Within ML-r2SCAN and r2SCAN+rVV10, GaSiSe in No. 166 is found to have a static ε_r of 9.6.